Please note that all values here are machine-learned estimates of the indicated method's results, not actual calculations or measurements. Some random noise has been added.

For a complex of a single Pt atom replacing Ge and Se on a host lattice site at nearest-neighbour separation in germanium, ML-estimated HSE06 gives the pair stabilization energy (energy saved by combining two neutral defects into a neutral complex) as 1.6 eV.
ML-estimated HSE06 | a substitutional Zr atom as a nearest neighbour of the N_Ge substitutional defect in Ge (Fd-3m) (remark: all defects neutral) | binding energy | about 3.01 eV
In ML-estimated HSE06, the pair binding energy (energy of the isolated neutral defects minus that of the neutral pair) associated with a single Mg atom replacing Ge and the Pd interstitial on neighbouring sites in SiGe, ordered as zinc blende (the real alloy is random) is about 1.76 eV.
Using ML-estimated HSE06, we find that the binding energy for the Mg_Ge substitutional defect and Cu at an interstitial site side by side in SiGe (F-43m) (remark: all defects neutral) is 2.2 eV.
ML-estimated HSE06 puts the neutral-pair binding energy for Ba at a site normally held by Ge and an interstitial N atom in adjacent positions in the SiGe (F-43m) lattice at 2.6 eV.
Within the ML-estimated HSE06 approximation, the pair binding energy (energy of the isolated neutral defects minus that of the neutral pair) for interstitial W paired with Bi at a site normally held by Si at nearest-neighbour distance in SiGe, ordered as zinc blende (the real alloy is random) takes the value -0.20 eV.
With exchange and correlation described by ML-estimated HSE06, the binding energy (drop in energy from two distant neutral defects to one neutral pair) for Si (Fd-3m) containing Li at an interstitial site and the Mo-on-Si substitution as nearest neighbours is 1.2 eV.
System: an extra Hf atom between lattice sites with Nb substituting for Ge as its nearest neighbour in SiGe, ordered as zinc blende (the real alloy is random); functional: ML-estimated HSE06; defect-pair binding energy (all species neutral, positive for attraction): 1.7 eV.
This section concerns an extra Zr atom between lattice sites held at a vacant site bordered by four As in substitutional positions in Si (remark: all defects neutral), whose incremental interstitial binding energy in ML-estimated HSE06 is about 1.7 eV.
ML-estimated HSE06 | an interstitial Ti atom added to the Se4V complex in Ge | sequential binding energy (energy with which the preformed neutral cluster holds one further neutral interstitial) | about 1.7 eV
The value we adopt for the ML-estimated HSE06 interstitial trapping energy (energy before capture minus energy after, neutral charge states throughout) of the complex formed when interstitial Pd joins a single Ge4V defect in silicon is 3.24 eV.
We consider the B2V complex in silicon with the N_i defect attached, for which the ML-estimated HSE06 neutral-interstitial binding energy is 3.64 eV.
Within ML-estimated HSE06, the defect binding energy (pair and separate parts all uncharged, positive means bound) for one O atom in an interstitial position immediately neighbouring C substituting for Ge in SiGe, ordered as zinc blende (the real alloy is random) comes to 0.8 eV.
The ML-estimated HSE06 prediction for the binding energy of the nearest-neighbour pair of Ag at an interstitial site and substitutional S on the Si site in SiGe (remark: all defects neutral) is 0.98 eV.
The ML-estimated HSE06 result for the defect-defect binding energy of substitutional Y on the Ge site with an interstitial Au atom as its nearest neighbour in germanium (remark: all defects neutral) is 2.73 eV.
When the F interstitial attached to a vacancy decorated with two C on adjacent substitutional sites in silicon is treated with ML-estimated HSE06, the interstitial trapping energy (energy before capture minus energy after, neutral charge states throughout) is about 2.54 eV.
